Surrogate-model predictions for real and hypothetical materials:

Calculations on triclinic C14H13BrClN3O3 (P-1) with ML-HSE06 hybrid DFT yield a birefringence of 0.366.
Calculations on cubic NaMgIrH6 (F-43m) with ML-r2SCAN meta-GGA yield a birefringence of 0.005.
With ML-HSE06 hybrid DFT, we obtain for tetragonal Ag2CuTaTe4 (P-42m) a birefringence of 0.099.
With ML-HSE06+D3, of the electrons alone, at long wavelengths, we obtain for triclinic Er3Al3Ga2O12 (P-1) a birefringence of 0.019.
Calculations on tetragonal Na3Si3AsO10 (I-42m) with ML-r2SCAN, of the electrons alone, at long wavelengths yield a birefringence of 0.013.
Calculations on orthorhombic MgSc2S4 (Pbam) with ML-r2SCAN, of the electrons alone, at long wavelengths yield a birefringence of 0.107.
Calculations on tetragonal Li2MgVSb7F5 (P-4) with ML-HSE06 hybrid DFT yield a birefringence of 0.639.
Calculations on InCrNbO7 (P-3) with ML-r2SCAN meta-GGA yield a birefringence of 0.107.
With ML-r2SCAN meta-GGA, we obtain for monoclinic FrClO4 (P21/c) a birefringence of 0.016.
Calculations on monoclinic Ca2NbWO6 (P21/c) with ML-HSE06 hybrid DFT yield a birefringence of 0.068.
Calculations on Pb5Hf3Ti2O15 (Cm) with ML-r2SCANh, of the electrons alone, at long wavelengths yield a birefringence of 0.075.
Calculations on Mo3W3Se2S16 (C2) with ML-r2SCAN, of the electrons alone, at long wavelengths yield a birefringence of 0.763.
Calculations on monoclinic Ag4P2S7 (C2/c) with ML-r2SCAN meta-GGA yield a birefringence of 0.126.
Calculations on trigonal Cs3VMo2(SO4)6 (P-3) with ML-r2SCAN+U and HSE06 yield a birefringence of 0.028.
With ML-r2SCAN, of the electrons alone, at long wavelengths, we obtain for triclinic Ag2Cr3Hf4Sn3O24 (P1) a birefringence of 0.130.
With ML-r2SCAN meta-GGA, we obtain for NaAl4O6F (C2) a birefringence of 0.016.
With ML-HSE06 hybrid DFT, we obtain for triclinic Sc7Nb9O24 (P1) a birefringence of 0.273.
Calculations on orthorhombic AgSbSe2F6 (Imm2) with ML-HSE06 hybrid DFT yield a birefringence of 0.167.
Calculations on monoclinic AgIn(SO4)2 (C2/m) with ML-HSE06 hybrid DFT yield a birefringence of 0.038.
Calculations on triclinic C4H2ON3ClF6 (P-1) with ML-r2SCANh, of the electrons alone, at long wavelengths yield a birefringence of 0.337.
With ML-HSE06 hybrid DFT, we obtain for monoclinic CaB2TeO6 (P21/c) a birefringence of 0.163.
With ML-HSE06 hybrid DFT, we obtain for orthorhombic RbRhSe2 (Fddd) a birefringence of 1.018.
Calculations on triclinic MnNb3(PO4)6 (P1) with ML-r2SCAN+U and HSE06 yield a birefringence of 0.051.
With ML-HSE06 hybrid DFT, we obtain for SmRhO3 (Pnma) a birefringence of 0.096.
With ML-HSE06 hybrid DFT, we obtain for YBiP2O8 (I-4m2) a birefringence of 0.111.
Calculations on orthorhombic La3NSe3 (Imm2) with ML-r2SCAN and r2SCAN+rVV10 yield a birefringence of 0.053.
With ML-r2SCAN, of the electrons alone, at long wavelengths, we obtain for tetragonal Pt4OS3 (P-4m2) a birefringence of 0.652.
With ML-r2SCAN meta-GGA, we obtain for tetragonal BaSrZn2F8 (I-4) a birefringence of 0.005.
With ML-r2SCAN0, of the electrons alone, at long wavelengths, we obtain for tetragonal RbGa3F8 (P4/nmm) a birefringence of 0.019.
Calculations on KBaTeF (Ibca) with ML-r2SCAN meta-GGA yield a birefringence of 0.210.
Calculations on monoclinic Sr2LaNbO6 (C2/c) with ML-HSE06 hybrid DFT yield a birefringence of 0.034.
With ML-r2SCAN+U and HSE06, we obtain for monoclinic Ag2Mg3F8 (C2/m) a birefringence of 0.018.